Estimated by a model fitted to DFT

P63/mmc Ti2AlN(0001) on P-6m2 ZrTe(11-20) was studied in surrogate r2SCAN+rVV10, where its work of separation equals 2.95 J/m².

V(110)/CsBr(110) was studied in surrogate r2SCAN+rVV10 (remark: this method failed a lab check: work of separation), where its work of separation equals 0.55 J/m².

Fd-3m HfMo2(111) on Pm-3m TmTl(110) was studied in surrogate r2SCAN+rVV10, where its work of separation equals 3.31 J/m².

Ba₂ZnBi₂(010)/cubic CuI(110) was studied in surrogate r2SCAN+rVV10, where its work of separation equals 0.55 J/m².

Within surrogate r2SCAN+rVV10, Pm-3m HoHg(110) on Immm CsS(011) (remark: this method failed a lab check: work of separation) is found to have a work of separation of 1.17 J/m².

Within surrogate r2SCAN+rVV10, ZnGeP₂(110)/AgAlS₂(110) is found to have a work of separation of 0.97 J/m².

ZrS(001)/Cr(111) was studied in surrogate r2SCAN+rVV10, where its work of separation equals 1.68 J/m².

rhombohedral BaTiO₃(112̄0)/BaZrO₃(100) was studied in surrogate r2SCAN+rVV10, where its work of separation equals 1.29 J/m².

Pnnm Pd2B(101) on R-3m B6O(01-12) was studied in surrogate r2SCAN+rVV10 (remark: this method failed a lab check: work of separation), where its work of separation equals 2.85 J/m².

YGa₂(112̄0)/PtTe₂(0001) was studied in surrogate r2SCAN+rVV10, where its work of separation equals 1.13 J/m².

Within surrogate r2SCAN+rVV10, SrS₂(001)/Rh₂S₃(100) is found to have a work of separation of 1.21 J/m².

HfIr₃(100)/Cr₅B₃(101) was studied in surrogate r2SCAN+rVV10, where its work of separation equals 6.21 J/m².